{"formula": "TcAu2Tl5", "sg": "P3", "xc": "ML-r2SCAN", "universal anisotropy index (5G_V/G_R + K_V/K_R − 6)": 0.9}